To the reader: each result here is what a machine-learned model estimates the named functional would give, not a calculation or measurement. Some random noise has been added.

Next is the Cr(110)/FeB-type TiB(210) interface after the addition of sulfur at a dose of 1.3e15 cm^-2 (remark: not checked against measurements), where ML-DFT (r2SCAN) puts the film-substrate work of separation (including relaxation, with the impurity remaining on the surface where it is more stable) at 1.59 J/m^2.
Applied to an extra hydrogen atom between lattice sites at the plane of contact between WSi₂ and Ge(110) (remark: an idealized interface), ML-DFT (r2SCAN) gives the bulk-to-interface transfer energy (dopant energy at the best interface site minus that in the semiconductor) as -1.4 eV.
Density functional theory with ML-hybrid DFT (HSE06) puts the pairing energy (neutral pair from neutral constituents, isolated defects minus complex) for the Zn–Be complex (Zn_i–Be_Ti) in tetragonal STO (I4/mcm) at 5.8 eV.
The E$_{bind}$ (positive if bound) for neutral pair from neutral constituents that ML-hybrid DFT (HSE06) assigns to a Bi dopant on an O site complexed with the Pt interstitial in cubic In$_2$O$_3$ is about 2.71 eV.
Our ML-hybrid DFT (HSE06) estimate of the total binding energy for the SeZn3V cluster in diamond-cubic Ge (Fd$\bar{3}$m) (remark: all defects neutral) is 5.1 eV.
For a system consisting of sulfur substituting for Si in the interfacial region of Cu₃Se₂/Si(001) (remark: an idealized interface), the ML-DFT (r2SCAN) best-site segregation energy is -1.9 eV.
The value we adopt for the ML-DFT (r2SCAN) best-site segregation energy (interface minus semiconductor interior) of interstitial sodium sitting between the Cr₃Ge film and the Ge(111) surface (remark: an idealized interface) is -1.8 eV.
The ML-DFT (r2SCAN) data give the relaxed work of separation (cost per unit area of detaching the film, with the impurity on the more favourable face) for TaN(101̄0) (tungsten carbide type) covered first with hydrogen at a dose of 7.1e14 cm^-2 and then with W(110) (remark: not checked against measurements) as 1.24 J/m^2.
What does ML-hybrid DFT (HSE06) give for the pair binding energy for neutral pair from neutral constituents (energy released on pairing) of a defect pair of substitutional Be and substitutional Ti in diamond cubic silicon? 1.2 eV.
Evaluating the association energy (energy cost of separating the pair) for neutral defects for Au_{Hf}-Sc_{Hf} in monoclinic HfZrO4 (Pc, alloy in an ordered configuration) with ML-hybrid DFT (HSE06) gives 0.5 eV.
ML-DFT (r2SCAN) puts the relaxed work of separation for Ag(001) in contact with TiSi₂(111) (C49 type) across an interface containing fluorine at a coverage of 0.38 ML (remark: not checked against measurements) at 0.6 J/m^2.
